- tetragonal Ti₅PtZn₄ (P4/mmm, No. 123): ML-DFT-r2SCAN plasma energy ħω_p 3.0 eV